Surrogate-model predictions

trigonal HfS$_{2}$(0001) on top of SiC(110) (F$\bar{4}$3m); ML-predicted r2SCAN+rVV10; work of separation: 0.44 J m⁻²